Estimates, from a fitted model

# ML-estimated volume per atom [Å³]; ML-estimated thermal conductivity [W/(m K)]
Fm-3m K1.6Rb0.4NaYF6 is 16.87 1.51
Zn3Ga2Si3O12 is 9.90 3.74
Ba0.25Sr2.75InCrO6 is 14.02 1.89
Ti0.96Ta0.04O2 is 10.78 5.8
RbAsO2N2H4 is 12.31 1.28
P0.95As0.05S4Au is 26.8 3.09
Li2H is 12.77 61
Bi2Cl3Cs3F6 is 25.2 0.427